These calculated values have been blurred a little, so none is exact.

If you need the upper bound on the 3D migration barrier for Sn interstitial migration in wurtzite zinc monoxide (P6₃mc, doubly positive), approximate r²SCAN gives about 1.32 eV.
Q: What is the approximate r²SCAN lowest calculated energy vs. the NN pair (charge +1, separation 3.74 Å) for an As–Si defect pair (As(N)–Si(Ga)) in wurtzite gallium mononitride (P6₃mc)? A: about 0.17 eV.
For vacancy-mediated Zn diffusion on the Ru sublattice in hcp elemental ruthenium (P6₃/mmc), approximate r²SCAN gives the formation energy of a vacancy as 3.3 eV.
If approximate r²SCAN is used for S_Ge or S_Si at the Ge/Si₀.₂₅Ge₀.₇₅(001) heterointerface (1.59×10¹⁴ atoms/cm²) (remark: the alloy is an ordered stand-in), the resulting impurity energy at the interface relative to the Ge interior is -0.2 eV.
With approximate HSE06 + SOC, the CBM of Cd₀.₈₁₂₅Mg₀.₁₈₇₅Se relative to CdS₀.₁₂₅Se₀.₈₇₅ for the CdSe₀.₈₇₅S₀.₁₂₅/Mg₀.₁₈₇₅Cd₀.₈₁₂₅Se heterojunction, (001) orientation, at the in-plane lattice constant of ZnTe is 0.03 eV.
Estimated unrelaxed work of adhesion for a-Al₂O₃ covered by crystalline OsTi (remark: a learned potential made the glass) (approximate r²SCAN): 3.47 J m-2.
Q: What is the approximate HSE migration barrier in all three dimensions for vacancy-mediated Cl diffusion on the O sublattice in zircon-type hafnium(IV) silicate (I4₁/amd, triply positive)? A: 3.47 eV.
Property: metastable (+1/0) level relative to the valence band maximum; system: a Mg–S defect pair (Mg(Zn)–S(O)) in wurtzite zinc monoxide (P6₃mc); approximate PBE0 value: about 0.0 eV.
The approximate r2SCAN+rVV10 with HSE06 band edges result for the CBM of BiS₂ relative to MgSiAs₂ of C2/m BiS2(10-1) on I-42d MgSiAs2(001) is about -0.8 eV.
Based on approximate r2SCAN with HSE06 band edges, the p-SBH for C₄₉-TiSi₂ deposited on Si(110), with Au segregated at the interface (remark: this method failed its lab check) is estimated at about -0.14 eV.
Evaluating the association energy ((La(Hf)-Ta(Hf))⁻¹ from La(Hf)⁻¹ + Ta(Hf)⁰, positive = bound) for a La–Ta defect pair (La(Hf)–Ta(Hf)) in polar orthorhombic hafnium dioxide (Pca2₁) with approximate HSE gives about -0.13 eV.
As for C49-TiSi2 on Si(001), with segregated Pt (remark: this method failed its lab check), the p-SBH with approximate r2SCAN with HSE06 band edges comes out at 0.53 eV.
Density functional theory with approximate r2SCAN+rVV10 with HSE06 band edges puts the VBM of SiH relative to In₂Se₃-oct for In2Se3-oct on SiH (remark: unreliable, as it has next to no gap; this method failed a lab check: barrier for holes) at 1.0 eV.
Based on approximate r²SCAN, the association energy ((V(In)-Hᵢ)⁻² from V(In)⁻³ + Hᵢ⁺¹, positive = bound) for a vacancy–H defect pair (V(In)–Hᵢ) in InGaZnO₄ (indium gallium zinc oxide) (P2/m, ordered arrangement of the alloy atoms) is estimated at 2.70 eV.
